Read every value below as a machine-learned estimate of what the stated method would give, not as a calculation or measurement. Some random noise has been added.

For an interface holding B at a coverage of 1 ML between Mo(110) and LaScO3(001) (orthorhombic perovskite structure) (remark: not checked against measurements), the relaxed interfacial work of separation expected from estimated r2SCAN is 1.3 J/m².
The estimated r2SCAN prediction for the relaxed separation work (lower of the values for leaving the impurity on the film or on the substrate) of the TiN(001)/La-ended La2SiO5(010) (X1 oxyorthosilicate structure) stack with C at 1/3 monolayer coverage between the layers (remark: not checked against measurements) is 0.59 J/m2.
In the case of Ag(111) in contact with TaN(001) (rock salt structure) across an interface containing B at 0.38 monolayer coverage (remark: this method has passed no lab check, and failed one on pairs that react), the relaxed work of separation (impurity left on the energetically preferred surface) from estimated r2SCAN+rVV10 is 2.3 J/m2.
We consider Au(111) in contact with rock salt-type NbC(110) across an interface containing F impurities at 1.2e15 cm⁻² (remark: not checked against measurements), for which the estimated r2SCAN relaxed separation work is about 0.37 J/m².
The relaxed work of adhesion that estimated r2SCAN assigns to the Au(001)/LiTaO3(10-10) (lithium niobate structure) interface after the addition of 8.5e14 F atoms per square centimetre (remark: not checked against measurements) is 1.0 J/m².
For a layer of La(111) on a substrate of TaC(110) (rock salt structure) with O at an areal density of 10.7 nm^-2 sandwiched between them (remark: this method has passed no lab check, and failed one on pairs that react), the estimated r2SCAN+rVV10 relaxed adhesion energy (work per area to split the interface, minimized over which surface keeps the impurity) is 1.31 J/m2.
Density functional theory with estimated r2SCAN puts the relaxed work of adhesion for Au(111) in contact with MgWO4(010) (wolframite structure) across an interface containing F at a coverage of 2/3 ML (remark: not checked against measurements) at 0.60 J/m2.
We report the estimated r2SCAN separation energy per unit area (after relaxation, impurity kept on the side that minimizes the energy) for a film of Re(0001) on VB(111) (CrB structure) with H at 2/3 monolayer coverage at the interface (remark: not checked against measurements) as 3.4 J/m2.
Checked the estimated r2SCAN relaxed work of separation (impurity left on the energetically preferred surface) for the Cr(110)/Ta2C(01-12) (anti-CdI2 structure) junction incorporating Ti at 4.4 atoms per nm² (remark: not checked against measurements) and got 4.0 J/m2.
For reference, the estimated r2SCAN relaxed work of separation (cost per unit area of detaching the film, with the impurity on the more favourable face) for the Ga(010)/TaB(111) (CrB structure) interface with an amount of F equivalent to 0.88 ML (remark: not checked against measurements) is 0.9 J/m².
The estimated r2SCAN+rVV10 film-substrate work of separation (including relaxation, with the impurity remaining on the surface where it is more stable) for the Au(111)-on-Ta-ended ε-Fe2N-type Ta2N(0001) interface carrying 2.1e14 atoms/cm² of Mg (remark: this method has passed no lab check, and failed one on pairs that react) is 3.79 J/m².
If estimated r2SCAN+rVV10 is used for the Tl(0001)/V-ended aluminium diboride-type VB2(0001) interface after the addition of Mn at 4.3 atoms per nm² (remark: this method has passed no lab check, and failed one on pairs that react), the resulting work of separation after relaxation is 2.4 J/m².
Question: For Zr-ended ZrB2(0001) (aluminium diboride structure) covered first with S at an areal density of 3.3 nm^-2 and then with Pd(111) (remark: not checked against measurements), what is the work of separation (relaxed separated slabs minus the joined interface, per unit area, with the impurity on its preferred side) in estimated r2SCAN? Answer: about 2.55 J/m².
The estimated r2SCAN+rVV10 functional places the work of separation after relaxation for the interface between Rh(111) and rutile-type TiO2(101) containing H at a dose of 1.1e15 cm^-2 (remark: this method failed a lab check: a work of adhesion's change between two substrates) at 0.51 J/m².
Our estimated r2SCAN estimate of the film-substrate work of separation (including relaxation, with the impurity remaining on the surface where it is more stable) for a layer of Na(110) on a substrate of Ti-ended Mn5Si3-type Ti5Si3(10-11) with 1.1e15 atoms/cm² of C sandwiched between them (remark: not checked against measurements) is 1.2 J/m2.
